Estimated by a model fitted to DFT

Calculations on Ba migration by the interstitial mechanism in MoS2 [P63/mmc] (bulk 2H, charge +2) with ML-r²SCAN yield a migration barrier of 1.43 eV. Calculations on Ti diffusing interstitially in bulk 2H-tungsten(IV) selenide (charge state 0) with ML-predicted r²SCAN yield a migration barrier of 1.53 eV. With ML-estimated r²SCAN, we obtain for N migration by the interstitial mechanism in InP [F-43m] (zinc-blende, charge -1) a migration barrier of 1.43 eV. With surrogate r²SCAN, we obtain for Y migration by the interstitial mechanism in Al2O3 [R-3c] (corundum, charge +3) a migration barrier of 3.87 eV. With estimated r²SCAN, we obtain for W diffusing interstitially in rhombohedral yttrium oxide fluoride (charge state +2) a migration barrier of 1.88 eV. Calculations on $\mathrm{V_{Si}}$-mediated $\mathrm{Hf_{Si}}$ diffusion in 4H-carborundum (charge state -1) with surrogate r²SCAN yield a migration barrier of 3.86 eV. With ML-predicted HSE, we obtain for Sn diffusing interstitially in zinc-blende cadmium(II) telluride (charge state 0) a migration barrier of 0.63 eV. With ML-estimated r²SCAN, we obtain for C migration by the vacancy mechanism in ZrO2 [P42/nmc] (tetragonal, on O's site, paired with a vacancy of O, charge +2) a migration barrier of 1.41 eV.